Estimated by a model fitted to DFT

| Crystal | Theory | Separation work [J/m2] |
|---|---|---|
| rhombohedral TlSbTe2(0001) with a hexagonal BeO(10-10) overlayer | ML-r²SCAN+rVV10 | 0.3 |
| TiSi2(001) [Cmcm] with a hexagonal Zn(10-10) overlayer | ML-r²SCAN+rVV10 | 1.7 |